ML-r2SCAN+rVV10 predicts that Ra2PH in R3m, rhombohedral has an electron effective mass of 0.50 m_e.
ML-r2SCAN+rVV10 gives the (001) surface of Ru2GeS6 in P42/mnm a surface energy of 0.97 J/m2.
ML-r2SCAN with HSE06 band edges predicts that the interface between ScPd and AlAs(110) (remark: this method failed a lab check) has an electron barrier of 0.66 eV.
ML-r2SCAN+rVV10 gives R-3 MgTiO3(0001) on P-31m PbSb2O6(11-20) (remark: this method failed a lab check) a work of separation of 1.22 J/m².